Machine-learning estimates, not calculations

## Ti<sub>4</sub>O<sub>5</sub> (001) (I4/m)/BAs (100) (F-43m) junction
ML-predicted r2SCAN+rVV10 results
remark: this method failed a lab check: work of separation
work of separation: 2.24 J/m²

## Ta (110) (Im-3m)/CuS<sub>2</sub> (110) (Pa-3) junction
ML-predicted r2SCAN+rVV10 results
work of separation: 4.31 J/m²

## As (0001) (R-3m)/MgF<sub>2</sub> (100) (P4<sub>2</sub>/mnm) junction
ML-predicted r2SCAN+rVV10 results
remark: this method failed a lab check: work of separation
work of separation: 0.2 J/m²

## MoTe<sub>2</sub> (001) (P2<sub>1</sub>/m)/Li<sub>3</sub>N (10-10) (P6/mmm) junction
ML-predicted r2SCAN+rVV10 results
remark: this method failed a lab check: work of separation
work of separation: 0.53 J/m²

## MoGe<sub>2</sub> (101) (Pnma)/Pr<sub>2</sub>O<sub>2</sub>Te (101) (I4/mmm) junction
ML-predicted r2SCAN+rVV10 results
remark: this method failed a lab check: work of separation
work of separation: 1.15 J/m²

## SrZrO<sub>3</sub> (100) (Pm-3m)/Cu<sub>2</sub>CdSiTe<sub>4</sub> (001) (I-42m) junction
ML-predicted r2SCAN+rVV10 results
work of separation: 0.85 J/m²

## Pm-3m NbIr3(111) on Cmcm V2B3(111)
ML-predicted r2SCAN+rVV10 results
work of separation: 4.44 J/m²

## Cu<sub>6</sub>Sn<sub>5</sub> (110) (C2/c)/Sr<sub>2</sub>Sn (001) (Pnma) junction
ML-predicted r2SCAN+rVV10 results
remark: this method failed a lab check: work of separation
work of separation: 1.28 J/m²

## Pd<sub>3</sub>Sn (111) (Pm-3m)/Pd<sub>2</sub>Si (11-21) (P-62m) junction
ML-predicted r2SCAN+rVV10 results
work of separation: 2.93 J/m²

## In (101)–NbN (110) (rock salt structure) interface
ML-predicted r2SCAN+rVV10 results
remark: this method has passed no lab check, and failed one on pairs that react
work of separation: 2.09 J/m²

## PtTe (0001) (R-3m)/SrSb<sub>2</sub>O<sub>6</sub> (11-20) (P-31m) junction
ML-predicted r2SCAN+rVV10 results
remark: this method failed a lab check: work of separation
work of separation: 0.4 J/m²

## Pm-3m FeNi3(110) on P2/c ZnWO4(010)
ML-predicted r2SCAN+rVV10 results
remark: this method failed a lab check: work of separation
work of separation: 1.45 J/m²